Machine-learning estimates, not calculations

ML-estimated r²SCAN+rVV10 gives a film of P6₃/mmc NbSe₂ (0001) on P6₃/mmc Ru (0001) a work of separation of 2.03 J/m^2.
ML-estimated r²SCAN+rVV10 predicts that Aea2 Si2CN4(100) on Ia-3 In2O3(100) has a work of separation of 1.95 J/m^2.
ML-estimated r²SCAN+rVV10 gives a film of Pnma NaMgF₃ (101) on Fm3̄m LiBr (100) a work of separation of 0.68 J/m^2.
ML-estimated r²SCAN+rVV10 predicts that a Pt₃Sn (111)/Sn-terminated orthorhombic perovskite-structured SrSnO₃ (010) stack (remark: this method failed a lab check: a work of adhesion's change between two substrates) has a work of separation of 1.71 J/m^2.